Estimated by a model fitted to DFT

{"formula": "hafnon (HfSiO₄)", "case": "yttrium-cadmium pair (Y_Si–Cd_Si)", "xc": "estimated HSE06", "remark": "shallow levels aren't counted", "trap level Et − Ev (1+/2+) [eV]": 0.17}
{"formula": "θ-Al₂O₃", "sg": "C2/m, #12", "case": "iron-lithium pair (Feᵢ–Li_Al)", "xc": "surrogate HSE06", "binding energy of the complex (energy cost of separating the pair) for (Li_Al–Feᵢ)⁰ formed from Li_Al²⁻ + Feᵢ²⁺ [eV]": 3.28}
{"formula": "low quartz (SiO₂)", "case": "lithium-arsenic pair (Liᵢ–As_Si)", "xc": "estimated HSE06", "binding energy of the complex (energy cost of separating the pair) for (As_Si–Liᵢ)⁰ formed from As_Si¹⁻ + Liᵢ¹⁺ [eV]": 1.79}
{"formula": "CaF2", "sg": "Fm-3m", "case": "As migration by the interstitial mechanism, fluorite-type, charge +1", "xc": "estimated r²SCAN", "migration barrier [eV]": 0.97}
{"formula": "monoclinic ZrO₂", "sg": "P2₁/c, #14", "case": "fluorine-boron pair (Fᵢ–B_Zr)", "xc": "ML-HSE06", "remark": "shallow levels aren't counted", "trap level Et − Ev (2-/0) [eV]": 1.83}
{"formula": "zinc-blende ZnTe", "sg": "F4̄3m, #216", "case": "diffusion of interstitial palladium, net charge 0", "xc": "ML-r²SCAN", "migration barrier [eV]": 0.4}
{"formula": "zinc-blende SiGe", "sg": "F-43m", "case": "interstitial H next to interstitial Na, an ordered alloy", "xc": "ML-predicted HSE06", "remark": "shallow levels aren't counted", "trap level Et − Ev (0/2+) [eV]": 0.03}
{"formula": "HfO2", "sg": "Pca21", "case": "B on Hf's site next to W on Hf's site", "xc": "surrogate HSE06", "remark": "shallow levels aren't counted", "trap level Et − Ev (2+/3+) [eV]": 0.51}